{"formula": "HfSn2N4", "sg": "#227", "case": "(3 3 1) surface", "xc": "ML-r2SCAN meta-GGA", "specific surface energy [J/m^2]": 1.93}
{"formula": "rhombohedral TiNb3O6(10-11) on rhombohedral SnSb2Te4(0001)", "xc": "ML-r2SCAN+rVV10 with HSE06 band edges", "valence band offset E_v(TiNb3O6) − E_v(SnSb2Te4) [eV]": -0.47}
{"formula": "HfTl2V4O12", "sg": "#148", "xc": "ML-r2SCAN+U", "remark": "without LO-TO splitting", "highest-frequency Γ mode without LO–TO splitting [cm⁻¹]": 959}
{"formula": "CuAu(101) on CaO(001) (rock salt structure)", "xc": "ML-r2SCAN+rVV10", "remark": "this method failed a lab check", "work of separation W_sep [J/m^2]": 0.86}
{"formula": "Sr6Al18In2Pd3", "sg": "#2", "xc": "ML-r2SCAN+rVV10", "estimated band gap [eV]": 0.00}
{"formula": "Ir3W gate electrode on amorphous Al2O3, interfacial oxygen 7 nm⁻²", "xc": "ML-r2SCAN meta-GGA", "remark": "a learned potential made the glass; this method failed a lab check", "effective work function [eV]": 6.14}
{"formula": "Hf(0001) on B-ended NbB2(0001) (aluminium diboride structure)", "xc": "ML-r2SCAN+rVV10", "remark": "this method failed a lab check", "work of separation W_sep [J/m^2]": 6.00}
{"formula": "largely disordered Ca3Ir gate electrode on amorphous HfSiO4, interfacial oxygen 4.5 nm⁻²", "xc": "ML-r2SCAN meta-GGA", "remark": "a learned potential made the glass", "ideal work of separation with unrelaxed surfaces [J/m^2]": 2.49}
{"formula": "Ag2CdSiTe2O2", "sg": "#5", "xc": "ML-r2SCAN+rVV10", "hole effective mass m_h* [mₑ]": 0.69}
{"formula": "RbBH4", "sg": "#137", "xc": "ML-r2SCAN meta-GGA", "hole effective mass m_h* [mₑ]": 3.7}
{"formula": "1L-MoSSe (Se side down) contacted by ZrSiSe", "xc": "ML-r2SCAN+rVV10", "work of separation without relaxation [J/m^2]": 0.30}
{"formula": "amorphous Si0.9Y0.1O1.95 on InGaSb2", "xc": "ML-r2SCAN with hybrid band edges", "remark": "a learned potential made the glass; this method failed a lab check", "conduction band discontinuity (Si0.9Y0.1O1.95 relative to InGaSb2) [eV]": 4.37}